{"compound": "amorphous Te0.67Sc0.26Y0.07O1.835", "method": "ML-r2SCAN", "remark": "a learned potential made the glass", "predicted electronic band gap taking tail states into account [eV]": 2.65}
{"compound": "TiGa3 contact to AlGaN2(10-10)", "method": "ML-r2SCAN with HSE06 band edges", "remark": "this method failed a lab check", "Φ_Bn [eV]": 1.37}